Surrogate-model predictions

Crystal & Method & Remark & Work of separation [J/m²] \\
\hline
ZrAl3(001)/RbGeI3(100) stack & estimated r2SCAN+rVV10 & this method failed a lab check: work of separation & 0.81 \\
Ni3N(10-11)/OsAl2(101) stack & estimated r2SCAN+rVV10 & this method failed a lab check: work of separation & 4.82 \\
Nb(110)/CuScO2(10-10) stack & estimated r2SCAN+rVV10 & this method failed a lab check: work of separation & 2.42 \\
Pt3Sn(111) coating on Mg-terminated KMgF3(001) (cubic perovskite structure) & estimated r2SCAN+rVV10 & this method failed a lab check: a work of adhesion's change between two substrates & 0.5 \\
NdPt2(110)/Nb3Sn(100) stack & estimated r2SCAN+rVV10 & - & 3.85 \\
P-3m1 Co2AlSi2(0001) on I4/m Ti4O5(100) & estimated r2SCAN+rVV10 & - & 2.52 \\
Be(0001) coating on Y2SiO5(−111) (X2 oxyorthosilicate structure) & estimated r2SCAN+rVV10 & this method failed a lab check: a work of adhesion's change between two substrates & 1.27 \\
C2/m CoGe(110) on Fm-3m PbS(100) & estimated r2SCAN+rVV10 & this method failed a lab check: work of separation & 1.4 \\
I41/a BaMoO4(101) on R-3m RbLuO2(0001) & estimated r2SCAN+rVV10 & - & 0.48 \\
Pbam Y4C5(010) on Pnma YCuS2(100) & estimated r2SCAN+rVV10 & this method failed a lab check: work of separation & 1.36 \\
I4/mmm NbGa3(101) on Fm-3m PbSe(110) & estimated r2SCAN+rVV10 & this method failed a lab check: work of separation & 1.22 \\
LaPd3(100)/Rh2S3(010) stack & estimated r2SCAN+rVV10 & this method failed a lab check: work of separation & 2.5 \\
Au(111)/CaPtF6(01-12) stack & estimated r2SCAN+rVV10 & this method failed a lab check: work of separation & 0.48 \\
I4/mmm In(001) on P4/mbm Nb3Si2(110) & estimated r2SCAN+rVV10 & - & 2.72 \\
NbAs(103)/TlErS2(0001) stack & estimated r2SCAN+rVV10 & this method failed a lab check: work of separation & 0.38 \\
P-3m1 SiTe2(10-10) on I41/amd MoB(001) & estimated r2SCAN+rVV10 & - & 1.54 \\
La(001) coating on Zr-terminated ZrB2(0001) (aluminium diboride structure) & estimated r2SCAN+rVV10 & this method has passed no lab check, and failed one on pairs that react & 2.49 \\
TiGe2(111)/ZrAl3(001) stack & estimated r2SCAN+rVV10 & - & 2.35 \\
TbMg(100)/Cu2ZnGeTe4(001) stack & estimated r2SCAN+rVV10 & this method failed a lab check: work of separation & 2.79 \\
Fd-3m MgCu2(100) on Fm-3m LaMg3(100) & estimated r2SCAN+rVV10 & - & 2.22 \\
P21/m ZrTe3(001) on Fd-3m HfW2(100) & estimated r2SCAN+rVV10 & - & 2.33 \\
Nb2AlC(0001)/PbS(111) stack & estimated r2SCAN+rVV10 & this method failed a lab check: work of separation & 2.44 \\
As(0001)/Pd(111) stack & estimated r2SCAN+rVV10 & - & 2.16 \\
hexagonal NbN(10-12)/LiZn(100) stack & estimated r2SCAN+rVV10 & - & 2.84 \\